compound, symmetry, system, theory, remark, result
CuHgP2O7, "Amm2, No. 38", -, ML-DFT (r2SCAN), -, vibrational Helmholtz free energy at 600 K -29 meV atom⁻¹
YCo2Sb2, "I4/mmm, No. 139", -, ML-DFT (r2SCAN), -, elastic modulus (E) 109 GPa
SrPb3O4, "P-62c, No. 190", at T = 300 K, ML-DFT (r2SCAN), -, heat capacity at constant volume (C_v) 1.8 MJ/(m³ K)
BaSr2In2Ge4, "C2/m, No. 12", -, ML-r2SCAN+rVV10, -, DOS at E_F 0.19 per eV per atom
SrLa2O4, Pnma, -, ML-r2SCAN with spin–orbit coupling, -, r2SCAN+SOC band gap 3.7 eV
TiFe3Te6, "P6322, No. 182", -, ML-DFT (r2SCAN), -, spontaneous magnetization 0.00 T
LaAgSe2, Pbcm, -, ML-r2SCAN+rVV10, -, shear wave velocity 1.9 km/s
Ba2ThCoO5, "P21, No. 4", -, ML-r2SCAN+U shifted to the HSE06 gap, -, estimated absorption onset relative to the band gap 0.28 eV
MnCo3Si4, "R3, No. 146", -, ML-DFT (r2SCAN), -, reflectance at the dip minimum 42 %
BaLa2MgSe5, "I4/mcm, No. 140", at T = 300 K, ML-r2SCAN+rVV10, -, median velocity of the phonons responsible for heat conduction 1.9 km/s
Na3LuF6, "R3, No. 146", -, ML-DFT (r2SCAN), -, m_e* (∥ ab) 0.6 m0
RhSbAs, "P213, No. 198", -, ML-DFT (r2SCAN), -, shear wave velocity 2.8 km/s
SrY2AuGa, Immm, -, ML-DFT (r2SCAN), -, imaginary part of the interband dielectric function at 0.5 eV 48
HfGa6Ni4Ir6Ru, "P4/nmm, No. 129", -, ML-DFT (r2SCAN), -, imaginary dielectric function ε_2(633 nm) 23
Bi(0001) on RuB2(210) (ruthenium diboride structure), -, -, ML-r2SCAN+rVV10, this method failed a lab check, contact angle θ 0 °
K3NaY4Sn4O16, "P1, No. 1", -, ML-DFT (r2SCAN), -, frequency of the strongest IR mode 364 cm^-1